Surrogate-model predictions

We ran ML-predicted HSE06 on a complex of Si substituting for B and Sn substituting for B (SiB–SnB) in h-BN and found that its E_bind (Si_{B}⁺ + Sn_{B}⁻ → (Si_{B}–Sn_{B})⁰, positive if bound) is 1.59 eV. We ran estimated HSE06 on Sn on Si's site next to interstitial vanadium (V, which isn't a vacancy) in alpha-quartz SiO2 (P3221) and found that its E_bind (Sn_{Si}⁻ + vanadiumᵢ⁰ → (Sn_{Si}–vanadiumᵢ)⁻, positive if bound) is 1.72 eV. When a complex of O substituting for N and W substituting for Ga (ON–WGa) in Ga1 N1 is calculated with surrogate HSE06, the E_bind (neutral pair from neutral constituents, positive if bound) is 0.61 eV. When a complex of S substituting for C and S substituting for C (SC–SC) in 4H-SiC is calculated with ML-estimated HSE06, the E_bind (S_{C}⁺ + S_{C}⁺ → (S_{C}–S_{C})²⁺, positive if bound) is 0.28 eV. We ran ML-HSE06 on a complex of substitutional Bi and interstitial Fe (Bi_{Si}–Feᵢ) in Si and found that its E_bind (Fermi energy at the conduction band edge, positive if bound) is 0.09 eV. We ran estimated HSE06 on a complex of In substituting for Hf and Lu substituting for Hf (InHf–LuHf) in polar orthorhombic HfO₂ (Pca2₁, #29) and found that its E_bind (In_{Hf}⁰ + Lu_{Hf}⁰ → (In_{Hf}–Lu_{Hf})⁰, positive if bound) is 0.79 eV. We ran ML-estimated HSE06 on a complex of As substituting for Ga and Ba substituting for Ga (AsGa–BaGa) in beta-Ga₂O₃ (C2/m, #12) and found that its E_bind (Fermi energy at mid-gap, positive if bound) is 1.12 eV. When a complex of substitutional S and interstitial Mn (S_{C}–Mnᵢ) in cubic C (Fd3̄m, #227) is calculated with surrogate HSE06, the E_bind (S_{C}⁺ + Mnᵢ⁺ → (S_{C}–Mnᵢ)²⁺, positive if bound) is 0.17 eV. When a complex of F substituting for O and interstitial Cu (F_{O}–Cuᵢ) in m-ZrO₂ is calculated with estimated HSE06, the E_bind (F_{O}⁺ + Cuᵢ²⁺ → (F_{O}–Cuᵢ)³⁺, positive if bound) is -0.35 eV.